A fitted model's guesses for known or invented materials:

Compound  Space group  Theory  Result
K₆MgSb₅  Pmmn  ML-r²SCAN+rVV10, quasi-harmonic to first order  mean linear thermal expansion at 300 K by r2SCAN 25.3 10⁻⁶/K
Li₄O(O₂)  Pm  ML-r²SCAN+rVV10, quasi-harmonic to first order  mean linear thermal expansion at 300 K by r2SCAN 23.1 10⁻⁶/K
Li2Ca3Zn2P4  P-3m1  ML-r²SCAN+rVV10  mean linear thermal expansion at 300 K 14.7 ppm/K
ZrCo₂Al₅  I4/mmm  ML-r²SCAN, quasi-harmonic to first order  mean linear thermal expansion at 300 K by r2SCAN 9.2 10⁻⁶/K
LiY₃Zr₁₁Sn₂O₂₉  P6₃cm  ML-r²SCAN+U  mean linear thermal expansion at 300 K 7.8 ppm/K
Ca6TiO8  Fm-3m  ML-r²SCAN, quasi-harmonic to first order  mean linear thermal expansion at 300 K by r2SCAN 11.2 10⁻⁶/K
Mg₆Ti₈N₇  R-3m  ML-r²SCAN, quasi-harmonic to first order  mean linear thermal expansion at 300 K by r2SCAN 9.3 10⁻⁶/K
BaSrNb₂O₇  P-4  ML-r²SCAN  mean linear thermal expansion at 300 K 11.8 ppm/K